Y4LaS3 in Pm-3m
functional: ML-DFT (r2SCAN)
room-temperature resistivity: 47 μΩ cm

rhombohedral C9 Lu2 Mo1 Re6 in R-3, #148
functional: ML-hybrid DFT (HSE06)
formation energy per atom: -0.16 eV per atom

Hf2Fe2PdIrAl2 in P-4m2
functional: ML-DFT (r2SCAN)
shear modulus μ: 84 GPa

triclinic Ca1 F12 Ta2 in P-1, #2
functional: ML-r2SCAN+rVV10
hole effective mass: 27.6 mₑ

Rb2UBr2Cl4 in C2/m
functional: ML-hybrid DFT (HSE06)
high-frequency dielectric constant: 2.79

Co6CuPt in C2/m
functional: ML-DFT (r2SCAN)
incompressibility: 207 GPa

monoclinic As1 F1 O4 Si1 in C2/c, #15
functional: ML-DFT (r2SCAN)
incompressibility: 92 GPa

CdZnTe2(001) covered by RhO2
functional: ML-r2SCAN with HSE06 band edges
remark: this method failed a lab check
n-type barrier height: 1.28 eV

F solute in Ti at 550 K
functional: ML-DFT (r2SCAN)
Gibbs free energy of grain boundary segregation: -0.18 eV

PbSnO3/BaTiO3 heterostructure, (001) orientation, at the in-plane lattice constant of LaInO3
functional: an ML model of a dielectric-dependent hybrid + spin-orbit coupling
remark: this method failed a lab check
valence band offset ΔEv (positive if lower in BaTiO3): 0.13 eV

81SiO2·19TiO2 glass
functional: ML-hybrid DFT (HSE06)
remark: a learned potential made the glass
predicted band gap Eg including band-tail states: 5.16 eV

K2CO3 in P-3, Nd on C's site
functional: ML-hybrid DFT (HSE06)
remark: further charges may be stable; 4f levels left out
trap level Et − Ev (0/-): 2.98 eV